Machine-learning estimates, not calculations

When In on Y's site next to interstitial C in cubic Y2O3 (Ia-3) is calculated with surrogate HSE06 (remark: shallow levels aren't counted), the (0/−1) level relative to the valence band maximum is 3.71 eV.

We ran surrogate HSE06 on the P–W complex (P_{O}–W_{In}) in bixbyite indium oxide (Ia-3, no. 206) and found that its association energy for P_{O}^{+5} + W_{In}^{+3} -> (P_{O}-W_{In})^{+8} (energy cost of separating the pair) is -3.75 eV.

When the Fe–Mn complex (Fe_{Al}–Mn_{Al}) in wurtzite aluminum nitride is calculated with estimated HSE06, the association energy for EF at the VBM (energy cost of separating the pair) is -0.42 eV.

When the Ga–S complex (Ga_{Ge}–S_{O}) in α-quartz germanium dioxide (P3121, no. 152) is calculated with ML-predicted HSE06, the association energy for Ga_{Ge}^{0} + S_{O}^{+1} -> (Ga_{Ge}-S_{O})^{+1} (energy cost of separating the pair) is 2.49 eV.

We ran surrogate HSE06 on the Ca–Si complex (Ca_{Hf}–Si_{Hf}) in polar orthorhombic hafnium oxide (Pca21, no. 29) and found that its association energy for Ca_{Hf}^{-2} + Si_{Hf}^{0} -> (Ca_{Hf}-Si_{Hf})^{-2} (energy cost of separating the pair) is 0.58 eV.

When the C–Cu complex (C_{i}–Cu_{i}) in diamond cubic silicon is calculated with ML-predicted HSE06, the association energy for EF at midgap (energy cost of separating the pair) is 0.94 eV.

When migration of the Ta interstitial in titanium dioxide (TiO2) (I41/amd, no. 141) (anatase, charge state +3) is calculated with surrogate r²SCAN, the migration barrier is 1.84 eV.

When In on B's site next to P on N's site in h-BN (P63/mmc) is calculated with estimated HSE06 (remark: shallow levels aren't counted), the (+1/0) level relative to the valence band maximum is 1.43 eV.

We ran ML-predicted HSE06 on the As–Y complex (As_{N}–Y_{Ga}) in hexagonal gallium nitride and found that its association energy for As_{N}^{+1} + Y_{Ga}^{0} + 3 h⁺ -> (As_{N}-Y_{Ga})^{+4} (energy cost of separating the pair) is 0.01 eV.

We ran surrogate HSE06 on the Cu–vacancy complex (Cu_{C}–V_{C}) in carbon (C) (Fd-3m, no. 227) and found that its association energy for Cu_{C}^{0} + V_{C}^{+1} -> (Cu_{C}-V_{C})^{+1} (energy cost of separating the pair) is 7.43 eV.

When the N–Na complex (N_{i}–Na_{i}) in hexagonal lanthanum oxide is calculated with estimated HSE06, the association energy for EF at midgap (energy cost of separating the pair) is 0.41 eV.

When Ti on Si's site next to interstitial H in Si2N2O (Cmc21) is calculated with ML-HSE06, the association energy for EF at the VBM (energy cost of separating the pair) is 0.33 eV.